According to ML-HSE06, Bi vacancy in Bi12GeO20 (I23) (remark: further charges may be stable) has a transition level above valence band (+1/0) of 1.0 eV. At the ML-HSE06+SOC level, an Al₀.₈₇₅In₀.₁₂₅As/In₀.₀₆₂₅Al₀.₆₈₇₅Ga₀.₂₅As₀.₅₆₂₅Sb₀.₄₃₇₅ heterostructure on a (110) Ge substrate (remark: this method failed a lab check) shows an electron barrier from the first layer into the second of 0.0 eV.